Neural-network predictions for possibly hypothetical materials (not first-principles results).

* F4̄3m GaSb(111)A grown on P2₁/c TaON(100): ML-r2SCAN+rVV10 with HSE06 band edges valence offset (film less substrate) 2.9 eV
* Ag2SeBr4Cl4 [Pbcn]: ML-r2SCAN+rVV10 mean electron mass 1.1 electron masses
* SiC (carborundum) [P6₃mc], Ge incorporated on the Si sublattice: an ML model of the study of a defect (r2SCAN, against HSE06's band edges) (remark: further charges may be stable) defect's formation energy in mid-gap, under the growth that favours it 0.8 eV
* potassium indium antimonide K₃InSb₂ [Ibam]: ML-r2SCAN meta-GGA mean lattice thermal conductivity with one isotope of each element at 300 K by the Boltzmann equation in r2SCAN 0.7 W/(m K)